# Predictions of a model fitted to DFT for known or invented materials (not first-principles results)

According to ML-r2SCAN+rVV10, a Nb (110) coating on Al-ended AlB₂ (101̄4) (remark: this method failed a lab check) has a work of separation of 3.81 J/m2.
According to ML-r2SCAN+rVV10, a Cr (110) coating on RuSi (110) (remark: this method failed a lab check) has a work of separation of 4.32 J/m2.
According to ML-r2SCAN+rVV10, RuAl(110) on Ta2Si(112) (CuAl2 structure) (remark: this method failed a lab check) has a work of separation of 4.34 J/m2.
According to ML-r2SCAN+rVV10, a NiAl (110) coating on TaN-ended ε-TaN-structured TaN (0001) (remark: this method failed a lab check) has a work of separation of 2.38 J/m2.
According to ML-r2SCAN+rVV10, an Ir (111) coating on Zr-ended Zr₂SnC (0001) (remark: this method failed a lab check) has a work of separation of 5.80 J/m2.
At the ML-r2SCAN+rVV10 level, a Ru (0001) coating on Mo₂N (001) (remark: this method failed a lab check) shows a work of separation of 4.22 J/m2.
At the ML-r2SCAN+rVV10 level, a Sb (0001) coating on TiN (001) (remark: this method failed a lab check) shows a work of separation of 0.75 J/m2.
At the ML-r2SCAN+rVV10 level, an In (101) coating on PtCoO₂ (011̄2) (remark: this method failed a lab check) shows a work of separation of 1.77 J/m2.